P-6m2 MoP(10-11) on P-6m2 WC(10-10) by ML-r²SCAN+rVV10 (remark: this method failed a lab check) => separation work 4.28 J/m^2